A fitted model's guesses for known or invented materials

compound  space group  system  functional  remark  result
titanium oxide (TiO₂)  P2₁/c, no. 14  point defect Al_Ti  ML-HSE06  further charges may be stable  charge-state transition level (0/−) referenced to the VBM 0.6 eV
TaHTeSe  R3m, no. 160  -  ML-r²SCAN+rVV10  -  m_h* 0.7 m₀
intermetallic La₂AuGa₃  P6̄m2, no. 187  -  ML-r²SCAN  -  E_form -0.8 eV atom⁻¹
ZnSe/Hg0.0625Zn0.5625Cd0.375Se0.9375Te0.0625 on Ge(110)  -  -  ML-HSE06 + spin-orbit coupling  this method failed a lab check  barrier height for holes going from ZnSe to Hg₀.₀₆₂₅Zn₀.₅₆₂₅Cd₀.₃₇₅Se₀.₉₃₇₅Te₀.₀₆₂₅ -0.4 eV
FrBe4VSiN6  P-1  -  ML-r²SCAN  -  electron effective mass 2.2 m₀
Al₁₅CoGe₇RuC₈  Ima2, no. 46  -  ML-r²SCAN  -  ħω_p 1.9 eV
P-6m2 WC(10-10) on Fm-3m YH2(111), fit 4  -  -  ML-r²SCAN+rVV10  this method failed a lab check  work of interfacial separation 2.9 J/m2
a-Si₁₀As₃₃Te₄₆S₁₁  -  -  an ML model of a learned potential  -  dens. 4.6 g/cm^3